Estimated by a model fitted to DFT

Within estimated r2SCAN, diffusion of interstitial Cr in monoclinic ZrO2 (No. 14) (+6 charge state) is found to have a migration barrier of 2.06 eV. Within estimated HSE06, C on Al's site next to a vacancy of Al in wurtzite AlN (P63mc) is found to have an association energy for C_{Al} (q = +1) + Va_{Al} (q = -2) → (C_{Al}–Va_{Al}) (q = -1) (positive = bound) of 2.22 eV. Diffusion of interstitial W in zircon-type HfSiO4 (No. 141) (+1 charge state) was studied in ML-r2SCAN, where its migration barrier equals 1.06 eV. Within estimated r2SCAN, N migration by the interstitial mechanism in GeO2 (P3121) (α-quartz, charge -3) is found to have a migration barrier of 1.62 eV. Within ML-estimated HSE06, Ge on Zr's site next to a vacancy of Hf in HfZrO4 (Pc) (an ordered alloy) is found to have an association energy for Ge_{Zr} (q = 0) + Va_{Hf} (q = 0) → (Ge_{Zr}–Va_{Hf}) (q = 0) (positive = bound) of 0.6 eV. Within ML-estimated HSE06, Hf-site W neighboring a Cu interstitial defect (W_{Hf}–Cu_{i}) in monoclinic HfO2 (remark: shallow levels aren't counted) is found to have a (+4/+3) charge transition level above the VBM of 1.73 eV. Within estimated r2SCAN, Mn migration by the interstitial mechanism in Si3N4 (P63/m) (β-phase, charge +3) is found to have a migration barrier of 0.24 eV. Within ML-predicted HSE06, Si-site B neighboring a Fe interstitial defect (B_{Si}–Fe_{i}) in 4H-SiC (No. 186) (remark: shallow levels aren't counted) is found to have a (0/−1) charge transition level above the VBM of 3 eV.